Estimates, from a fitted model

Does anyone have the ML-estimated shear wave velocity of CaNi(SeO3)2 handy?
It's 3.29 km·s⁻¹.